We used a machine-learned model to estimate what the named method would give for every value below; these are not calculations or measurements. Some random noise has been added.

The relaxed separation work (lower of the values for leaving the impurity on the film or on the substrate) that estimated r2SCAN assigns to K(110) in contact with TiAl-terminated Ti₃AlC(001) across an interface containing a sheet density of 8.7e14 Mg atoms per cm² (remark: not checked against measurements) is 0.6 J m⁻².
The estimated HSE06 functional places the binding energy for neutral pair from neutral constituents (positive = bound) for Cu on Ge's site next to Sr on Ge's site in diamond-cubic Ge (Fd-3m) at 2.12 eV.
In this work, the interfacial work of separation for Ca(111) on Al-terminated V₂AlC(0001) with 8.6 H atoms per square nanometre trapped beneath the film (remark: this method has passed no lab check, and failed one on pairs that react) at the estimated r²SCAN+rVV10 level is 1.41 J m⁻².
Q: What is the estimated HSE06 binding energy (neutral pair from neutral constituents, positive if bound) for the Mn_Si–Te_Si center in elemental silicon (Si)? A: 2.3 eV.
If you need the binding energy E_b for neutral pair from neutral constituents (positive if bound) for a F vacancy defect neighboring vanadium substituting for Ca in calcium fluoride (Fm-3m), estimated HSE06 gives 0.45 eV.
Entry for the interface between Ag(111) and Mo₅Si₃(101) containing an amount of Mg equivalent to 0.20 ML (remark: not checked against measurements): estimated r2SCAN interfacial work of separation = 1.9 J m⁻².
Our estimated HSE06 estimate of the association energy (neutral defects, energy cost of separating the pair) for the Bi$_{Ge}$–H$_{i}$ center in zinc-blende Si$_{0.5}$Ge$_{0.5}$ (ordered arrangement of the alloy atoms) is 0.6 eV.
